Surrogate-model predictions

compound & functional & remark & interfacial work of separation [J/m²] \\
\hline
orthorhombic NiGe(101)/orthorhombic YGe(010) interface & estimated r2SCAN+rVV10 & - & 2.6 \\
cubic CuI(110)/hexagonal SrAs(10$\bar{1}$0) interface & estimated r2SCAN+rVV10 & - & 0.8 \\
fcc Ni(111)/hexagonal WSe$_{2}$(0001) interface & estimated r2SCAN+rVV10 & this method failed a lab check: work of separation & 1.2 \\
hexagonal MoTe$_{2}$(0001)/scheelite-type HfGeO$_{4}$(112) interface & estimated r2SCAN+rVV10 & - & 0.5 \\
P63/mmc Nb2GaC(0001) on Pnma ZrPtGe(100) & estimated r2SCAN+rVV10 & - & 4.2 \\
Fm-3m Pd(110) on P-3m1 BaMg2As2(0001) & estimated r2SCAN+rVV10 & this method failed a lab check: work of separation & 2.8 \\
orthorhombic ScGe(001)/SiC(110) (F$\bar{4}$3m) interface & estimated r2SCAN+rVV10 & this method failed a lab check: work of separation & 2.4 \\
cubic RuAl(110)/cubic YPd$_{3}$(110) interface & estimated r2SCAN+rVV10 & - & 3.9 \\